Estimated by a model fitted to DFT

- P21/m ZrTe3(10-1) on I-42d CuInS2(110): ML-r2SCAN+rVV10 (remark: this method failed a lab check: work of separation) work of separation per unit area 0.62 J/m^2
- film of L10 NbIr(100) on cubic TiN(100): ML-r2SCAN+rVV10 work of separation per unit area 3.29 J/m^2
- film of tetragonal WB(112) on tetragonal YSi$_{2}$(001): ML-r2SCAN+rVV10 work of separation per unit area 2.8 J/m^2
- film of hexagonal Ti$_{5}$Si$_{3}$(10$\bar{1}$0) on cubic TiPtGe(110): ML-r2SCAN+rVV10 (remark: this method failed a lab check: work of separation) work of separation per unit area 3.85 J/m^2